Rough figures, taken from calculations and perturbed at random

A pair made of beryllium substituting for aluminum and germanium substituting for aluminum in 2H-AlN was studied in approximate DFT-HSE06, where its binding energy Eb for neutral defects (energy released on pairing) equals 4.92 eV.

Within approximate DFT-HSE06, a pair made of carbon substituting for oxygen and magnesium substituting for hafnium in o-HfO₂ (space group #29) (remark: the host may rearrange around Mg_Hf(0)) is found to have a binding energy Eb for neutral defects (energy released on pairing) of 5.51 eV.

A pair made of germanium substituting for zirconium and scandium substituting for zirconium in monoclinic O₂Zr was studied in approximate DFT-HSE06, where its binding energy Eb for neutral defects (energy released on pairing) equals 0.97 eV.

Be on Ga's site next to Fe on Ga's site in beta-Ga2O3 (space group C2/m) was studied in approximate DFT-HSE06, where its binding energy Eb for (Be_Ga–Fe_Ga)⁻ from Be_Ga⁻ + Fe_Ga⁰ (energy released on pairing) equals 0.01 eV.

A pair made of arsenic on a lattice site and zinc on a lattice site in Si-I was studied in approximate DFT-HSE06, where its (0/−) CTL above the VBM equals 0.08 eV.

Within approximate DFT-HSE06, a pair made of calcium substituting for aluminum and lanthanum substituting for aluminum in alpha-Al₂O₃ (remark: the host may rearrange around Ca_Al–La_Al(+1)) is found to have a binding energy Eb for (Ca_Al–La_Al)⁺ from Ca_Al⁰ + La_Al⁺ (energy released on pairing) of 0.68 eV.

Ti migration by the interstitial mechanism in CaF2 (space group Fm-3m) (fluorite-type, charge +2, unpaired electrons: 2) was studied in approximate DFT-r2SCAN, where its migration energy (Em) for three-dimensional transport equals 3.47 eV.

Ruᵢ diffusion in CSi (space group #186) (4H, 2+ charge state) was studied in approximate DFT-HSE06, where its migration energy in the (0 0 1) plane equals 3.87 eV.

A pair made of hafnium substituting for indium and nitrogen substituting for oxygen in c-In₂O₃ was studied in approximate DFT-HSE06, where its binding energy Eb for (Hf_In–N_O)⁺ from Hf_In⁺ + N_O⁰ (energy released on pairing) equals -0.09 eV.

Within approximate DFT-HSE06, a pair made of magnesium substituting for hafnium and tantalum substituting for hafnium in ordered Hf₀.₅Zr₀.₅O₂ (space group #7) (chemically ordered alloy) (remark: the host may rearrange around Mg_Hf–Ta_Hf(+1)) is found to have a (+/0) CTL above the VBM of 1.12 eV.

Within approximate DFT-r2SCAN, Wᵢ diffusion in HfO₄Si (space group #141) (zircon-type, 6+ charge state) is found to have a migration energy (Em) parallel to [0 0 1] of 1.25 eV.

A pair made of silicon substituting for zinc and a hydrogen interstitial defect in zincite (OZn) was studied in approximate DFT-HSE06, where its binding energy Eb for (Si_Zn–Hᵢ)³⁺ from Si_Zn²⁺ + Hᵢ⁺ (energy released on pairing) equals -0.97 eV.

Within approximate DFT-HSE06, Znᵢ diffusion in O₃Y₂ (space group #206) (bixbyite, neutral charge state) (remark: In r2SCAN a form with the displaced host atom further from the guest, or the host further rearranged, lies up to 0.4 eV below the lowest compact form) is found to have a migration energy (Em) for three-dimensional transport of 0.04 eV.

Phosphorus-vacancy-assisted migration of phosphorus-site arsenic in InP (space group #216) (zinc-blende, 1- charge state) was studied in approximate DFT-r2SCAN, where its migration energy (Em) for three-dimensional transport equals 2.36 eV.

A pair made of oxygen substituting for arsenic and tellurium substituting for arsenic in zinc-blende AsGa (space group #216) was studied in approximate DFT-HSE06 (remark: the host may rearrange around O_As–Te_As(0); the host may rearrange around O_As(-1)), where its binding energy Eb for (O_As–Te_As)⁰ from O_As⁻ + Te_As⁺ (energy released on pairing) equals 0.81 eV.

A pair made of magnesium on a lattice site and a carbon self-interstitial in cubic diamond (C) was studied in approximate DFT-HSE06 (remark: Mg_C–C_i(+2) has rearranged away from the named sites; Mg_C–C_i(+1) has rearranged away from the named sites), where its (2+/+) CTL above the VBM equals 2 eV.

Within approximate DFT-HSE06, a pair made of carbon substituting for gallium and sulfur substituting for nitrogen in wurtzite GaN (space group #186) (remark: the host may rearrange around C_Ga–S_N(0)) is found to have a (+/0) CTL above the VBM of 3.19 eV.